Surrogate-model predictions

Calculations on Fm-3m Co2MnGa(100) deposited on I4mm Pb2ZrTiO6(100) [perovskite (110)] with estimated r2SCAN+rVV10 (remark: this method failed a lab check: work of separation) yield a work of separation W_sep of 2.08 J/m². With estimated r2SCAN+rVV10, we obtain for Im-3m Ir3Ge7(100) deposited on Pnnm RuSb2(010) (remark: this method failed a lab check: work of separation) a work of separation W_sep of 2.3 J/m². With estimated r2SCAN+rVV10, we obtain for R-3m MoB2(10-11) on Im-3m Na(110) a work of separation W_sep of 1.86 J/m². With estimated r2SCAN+rVV10, we obtain for Fd-3m TiW(111) [bcc (111)] deposited on F-43m AlAs(110) (remark: this method failed a lab check: work of separation) a work of separation W_sep of 3.23 J/m². Calculations on Pnma IrSi(010) deposited on Cmcm NiB(010) with estimated r2SCAN+rVV10 yield a work of separation W_sep of 3.02 J/m². Calculations on Fm-3m PtSn2(111) deposited on Pm-3m YPd3(100) with estimated r2SCAN+rVV10 yield a work of separation W_sep of 2.55 J/m². With estimated r2SCAN+rVV10, we obtain for Fm-3m TaN(100) deposited on Fm-3m AgCl(100) (remark: this method failed a lab check: work of separation) a work of separation W_sep of 1.22 J/m². With estimated r2SCAN+rVV10, we obtain for Pm-3m TaIr3(111) deposited on Pm-3m PaIr3(100) a work of separation W_sep of 5.06 J/m². Calculations on Fm-3m Pb(100) deposited on P6/mmm ThNi2(0001) with estimated r2SCAN+rVV10 yield a work of separation W_sep of 2.44 J/m². Calculations on Pnma Cr3C2(100) deposited on P6/mmm NbB2(0001) with estimated r2SCAN+rVV10 yield a work of separation W_sep of 5.36 J/m². Calculations on P-6m2 WN(0001) on Pmc21 AlGaN2(100) [wurtzite (11-20)] with estimated r2SCAN+rVV10 (remark: this method failed a lab check: work of separation) yield a work of separation W_sep of 4.4 J/m². Calculations on R-3m PdCoO2(01-12) deposited on Im-3m Ta(100) with estimated r2SCAN+rVV10 yield a work of separation W_sep of 3.88 J/m². With estimated r2SCAN+rVV10, we obtain for P6/mmm ZrB2(10-11) deposited on Fm-3m HfN(100) a work of separation W_sep of 2.46 J/m². Calculations on the Pb(001)/RuB2(210) interface with estimated r2SCAN+rVV10 (remark: this method has passed no lab check, and failed one on pairs that react) yield a work of separation W_sep of 1.51 J/m². With estimated r2SCAN+rVV10, we obtain for Pmmn Cu3Ge(100) deposited on P4/mmm CuAu(110) a work of separation W_sep of 2.59 J/m². Calculations on R-3m CaCN2(01-12) on P42/m PdS(101) with estimated r2SCAN+rVV10 yield a work of separation W_sep of 0.99 J/m². With estimated r2SCAN+rVV10, we obtain for Cmcm Fe3Al2Si4(021) deposited on Fm-3m ZrN(100) a work of separation W_sep of 2.39 J/m². With estimated r2SCAN+rVV10, we obtain for I4/mmm Pa(101) deposited on P2_1/m MoTe2(001) a work of separation W_sep of 1.99 J/m². With estimated r2SCAN+rVV10, we obtain for Cmcm LaRh(010) deposited on Pnma Ca2Si(001) (remark: this method failed a lab check: work of separation) a work of separation W_sep of 1.16 J/m². With estimated r2SCAN+rVV10, we obtain for Fm-3m ScAs(100) deposited on Pmc2_1 AlInN2(110) [wurtzite (10-10)] (remark: this method failed a lab check: work of separation) a work of separation W_sep of 1.49 J/m². With estimated r2SCAN+rVV10, we obtain for Pnma TiSi(110) deposited on Fm-3m Cu(110) a work of separation W_sep of 3.25 J/m². Calculations on the Au(001)/Sn-terminated CaSnO3(010) interface with estimated r2SCAN+rVV10 (remark: this method failed a lab check: a work of adhesion's change between two substrates) yield a work of separation W_sep of 1.17 J/m². Calculations on Pm-3m LaPb3(111) deposited on P6_3/mmc NbSe2(0001) with estimated r2SCAN+rVV10 yield a work of separation W_sep of 1.01 J/m². With estimated r2SCAN+rVV10, we obtain for R-3m PtTe(0001) deposited on F-43m GaAs(111)A (remark: this method failed a lab check: work of separation) a work of separation W_sep of 0.72 J/m².